Approximate values: calculated results with some random noise added.

Note on an orthorhombic Si2N2O (110)/rhombohedral LaAlO3 (0001) junction: E_v(Si2N2O) - E_v(LaAlO3) with approximate r2SCAN+rVV10 with HSE06 band edges is 2.03 eV.
For an AlGaAs (75% Al)/AlGaAs (12.5% Al) heterostructure on In0.5Ga0.5P(001), we find the approximate HSE06 + SOC E_v(Al0.75Ga0.25As) - E_v(Al0.125Ga0.875As) to be about -0.35 eV.
The E_c(CuAlS2) - E_c(SiC2N4) for I-42d CuAlS2(110) on Pn-3m SiC2N4(110), according to approximate r2SCAN+rVV10 with HSE06 band edges, is about 0.28 eV.
Result for Ga-site Hf next to interstitial O in β-Ga2O3, approximate HSE level, binding energy E_b (Fermi level at the host's own trapped hole's level, positive if bound): about -0.2 eV.
Question: For B-site Be next to a N monovacancy in BN (No. 216) (remark: v_N can rearrange into a lower defect), what is the binding energy E_b (neutral defects, positive if bound) in approximate HSE? Answer: about 6.17 eV.
Using approximate r2SCAN with HSE06 band edges, we find that the n-SBH for YB12 on AlN(0001) (remark: this method failed its lab check) is 4.21 eV.
In this work, the energy to move the impurity from the Si0.75Ge0.25 interior to the silicon interior for thallium occupying germanium or silicon sites at the interface of silicon grown on (001)-oriented Si0.75Ge0.25 (1.66×10¹⁴/cm²) (remark: the alloy is an ordered stand-in) at the approximate r²SCAN level is 0.18 eV.
Approximate HSE predicts the barrier to migration along the (0 0 1) plane for diffusion of interstitial Ni in rhombohedral YOF (No. 166, net charge 0) to be about 1.2 eV.
Using approximate HSE, we find that the binding energy E_b (neutral defects, positive if bound) for Ga-site Ti next to H in an interstitial position in monoclinic Ga2O3 is about -0.60 eV.
For the second configuration of the Cu Σ5(310) GB with interstitial C at site 2, the average segregation energy per defect expected from approximate r2SCAN (Ansatz, on a learned potential's structure, grain ang: 14, mesh ang: 32, relaxed ang: 10) is about 0.13 eV.
For the transition level (−2/0) above E_v for O-site C next to an O monovacancy in ordered Hf0.5Zr0.5O2 (No. 7, alloy with ordered site occupancy), the approximate HSE value is about 4.12 eV.
In this work, the impurity energy at the interface relative to the Si interior for carbon occupying germanium or silicon sites at the interface of silicon grown on (001)-oriented Si0.75Ge0.25 (1.66×10¹⁴/cm²) (remark: the alloy is an ordered stand-in) at the approximate r²SCAN level is about 0.05 eV.
Next is BiOCl on HfNBr (remark: this method failed a lab check: barrier for holes), where approximate r2SCAN+rVV10 with HSE06 band edges puts the E_v(HfNBr) - E_v(BiOCl) at 1.2 eV.
